Values estimated by a neural network for real and hypothetical materials (not simulated directly).

ML-r²SCAN+rVV10 predicts that the cubic FeCo(110)/hexagonal BaAgP(0001) interface (remark: this method failed a lab check) has a work of separation of 1.05 J/m².
ML-r²SCAN+rVV10 gives InBi7I8O8 in P4/nmm (for T = 300 K) an isotopically pure lattice thermal conductivity of 1.34 W/(m K).
ML-r2SCAN predicts that Sr5In2N4 in Cmce has a shear modulus of 35.5 GPa.
ML-PBE0 gives Si on B's site in BN in F-43m (remark: further charges may be stable) a transition level above valence band (+1/0) of 5.78 eV.
ML-HSE06 predicts that Cl on O's site in Li2Ti6O13 in C2/m (remark: further charges may be stable) has a transition level above valence band (+1/0) of 3.94 eV.
ML-r²SCAN with HSE06 band edges gives a Fe_Sn center in zinc tin phosphide in P-4m2 (remark: further charges may be stable) a transition level above valence band (0/-1) of 0.28 eV.
ML-r²SCAN+rVV10 with HSE06 band edges gives single-layer phosphorene in contact with ZrN(100) (remark: this method failed a lab check) an electron barrier of 0.12 eV.
an ML model of the study of adsorption in HSE06+D4 (starting from r²SCAN's structures) predicts that the (101) Ni3CuCo4 surface in I4/mmm has an adsorption energy of N by HSE06+D4 of -0.41 eV.
ML-r²SCAN+rVV10 gives amorphous Te-Ta (25 at.% Ta, balance Te) (remark: a learned potential made the glass) a formation energy of -0.22 eV/atom.
ML-r2SCAN gives Ti6V5Co5Ru4 in P4/mmm a formation energy of -0.43 eV per atom.
ML-r²SCANh predicts that ZrCa(BO3)2 in R-3 has an electronic permittivity of 3.17.
ML-r2SCAN gives the (111) yttrium arsenide surface in F-43m a surface energy of 0.84 J/m².
ML-r²SCAN+rVV10 gives SrZnGeSe4 in Ama2 a hole mass of 0.88 m_e.
ML-r²SCAN with HSE06 band edges gives YAs deposited on AlGaN2(0001) (remark: this method failed a lab check) an electron barrier of 1.37 eV.
ML-r²SCAN+U, with HSE06's ε∞ gives BiMnCaO5 in P-1 a static dielectric constant of 13.9.
ML-r2SCAN gives amorphous Y77Al16As7 oxide (remark: a learned potential made the glass) a formation energy of -3.44 eV/atom.
ML-r²SCAN+rVV10 gives amorphous Ta0.52B0.39O0.09 (ρ = 2.349 g/cm³) (remark: a learned potential made the glass) a formation energy of -0.49 eV/atom.
ML-r²SCAN, quasi-harmonic to first order gives Ti3TaP4 in R-3m a mean linear thermal expansion at 300 K by r2SCAN of 8.8 10⁻⁶/K.
ML-r²SCAN+U predicts that SrMgV2CuO8 in Pm has a predicted band gap of 2.07 eV.
ML-r2SCAN predicts that Ba3Ca2Mg5Se10 in Pnma has a hole mass of 1.18 m_e.
ML-r²SCAN+rVV10 with HSE06 band edges predicts that a Fe_Y center in Cs7RbBa8PrY7Se24 in P-1 (remark: further charges may be stable; 4f levels left out) has a transition level above valence band (0/-1) of 1.43 eV.
ML-r2SCAN predicts that MnPd4Au in C2/m has a formation energy of -0.27 eV per atom.
ML-r²SCAN+rVV10 predicts that Sr2ZnP2 in Ibam (for T = 300 K) has an isotopically pure lattice thermal conductivity of 3.04 W/(m K).
ML-r2SCAN gives TaV6Ru5 in Immm a plasma frequency of 3.96 eV.
an ML model of a dielectric-dependent hybrid + spin-orbit coupling predicts that the junction between PbSnO3 and BiInO3, coherently strained to (001)-oriented PbGeO3 (remark: this method failed a lab check) has a hole barrier from the first layer into the second of -0.27 eV.
ML-PBEsol+U gives Ni6Fe10O21 in P-3 a static dielectric constant of 17.9.
an ML model of the study of a defect (r²SCAN, against HSE06's band edges) predicts that Si on Al's site in AlTaO4 in C2/m (remark: further charges may be stable) has a defect's formation energy in mid-gap, under the growth that favours it of -0.47 eV.
ML-r²SCAN with HSE06 band edges predicts that PtGe deposited on AlGaN2(000-1) (remark: this method failed a lab check) has an electron barrier of 2.16 eV.
ML-r²SCAN+rVV10 with HSE06 band edges predicts that a bcc Mo(110)/tetragonal CdSnP2(110) Schottky contact (remark: this method failed a lab check) has an electron barrier of 0.15 eV.
ML-r²SCAN+rVV10 with HSE06 band edges gives baddeleyite-type ZrO2(001) covered by Cu(111) an electron barrier of 1.27 eV.
ML-r²SCAN with HSE06 band edges gives Nb3Ga deposited on InGaP2(001) (remark: this method failed a lab check) an electron barrier of 0.77 eV.
ML-r2SCAN predicts that the (113) NaBaSr4GeSe5 surface in Amm2 has an ionization energy of 3.70 eV.